Learned estimates of DFT results

At the ML-DFT-r2SCAN level, orthorhombic Fe$_3$SeO (Cmcm) shows an ε$_2$ at 0.5 eV excluding the intraband (Drude) term of 33.